Rough figures, taken from calculations and perturbed at random

Compound & Symmetry & System & Theory & Remark & Result \\
\hline
4H-silicon carbide & P6$_{3}$mc & pair made of As at the Si position and a C-on-Si antisite defect & approximate HSE06 & at or just beyond a band edge in HSE06 & charge-state transition level (-/+) under the CBM 0.09 eV \\
garnet YAG & - & S$_\text{i}$ diffusion, q = +2 & approximate r²SCAN & - & E$_{m}$ (3D) 1.66 eV \\
zircon-type ZrSiO$_{4}$ & - & pair made of Al at the Si position and Y at the Zr position & approximate HSE06 & - & charge-state transition level (2-/-) referenced to the VBM 0.79 eV \\
A-type lanthanum oxide & - & pair made of an O monovacancy and an O monovacancy & approximate HSE06 & - & binding energy for (V$_\text{O}$–V$_\text{O}$) (q = 0) from V$_\text{O}$ (q = 0) + V$_\text{O}$ (q = 0) (positive = bound) -0.41 eV \\
2H-aluminum nitride & - & pair made of Mg at the Al position and S at the N position & approximate HSE06 & - & binding energy for (Mg$_\text{Al}$–S$_\text{N}$) (q = 0) from Mg$_\text{Al}$ (q = -1) + S$_\text{N}$ (q = +1) (positive = bound) 0.79 eV \\
zinc blende indium phosphide & - & pair made of Be at the In position and Zn at the In position & approximate HSE06 & - & binding energy for (Be$_\text{In}$–Zn$_\text{In}$) (q = -2) from Be$_\text{In}$ (q = -1) + Zn$_\text{In}$ (q = -1) (positive = bound) -0.53 eV \\
rutile SnO2 & P42/mnm & N on O's site next to Nb on Sn's site & approximate HSE06 & N_O–Nb_Sn(+6) may not be converged; the host may rearrange around N_O–Nb_Sn(+6) & charge-state transition level (+/6+) under the CBM 2 eV \\
beta-silicon nitride & P6$_{3}$/m & pair made of C at the N position and Ti at the Si position & approximate HSE06 & - & binding energy for (C$_\text{N}$–Ti$_\text{Si}$) (q = -2) from C$_\text{N}$ (q = -1) + Ti$_\text{Si}$ (q = -1) (positive = bound) -1.01 eV \\
alpha-quartz silica & P3$_{2}$21 & pair made of C at the O position and Hf at the Si position & approximate HSE06 & - & binding energy for (C$_\text{O}$–Hf$_\text{Si}$) (q = 0) from C$_\text{O}$ (q = 0) + Hf$_\text{Si}$ (q = 0) (positive = bound) -0.35 eV \\
monoclinic gallium oxide & - & pair made of Al at the Ga position and a Ga monovacancy & approximate HSE06 & the host may rearrange around Al_Ga–v_Ga(-2); Al_Ga–v_Ga can rearrange into a lower defect & charge-state transition level (2-/-) referenced to the VBM 1.84 eV \\
monoclinic hafnium oxide & P2$_{1}$/c & pair made of Ca at the Hf position and Sc at the Hf position & approximate HSE06 & the host may rearrange around Ca_Hf–Sc_Hf(0); the host may rearrange around Ca_Hf(0) & binding energy for (Ca$_\text{Hf}$–Sc$_\text{Hf}$) (q = 0) from Ca$_\text{Hf}$ (q = 0) + Sc$_\text{Hf}$ (q = 0) (positive = bound) 1.01 eV \\
rhombohedral perovskite lanthanum aluminate & - & pair made of Sr at the La position and a H interstitial & approximate HSE06 & - & binding energy for (Sr$_\text{La}$–H$_\text{i}$) (q = 0) from Sr$_\text{La}$ (q = -1) + H$_\text{i}$ (q = +1) (positive = bound) -0.05 eV \\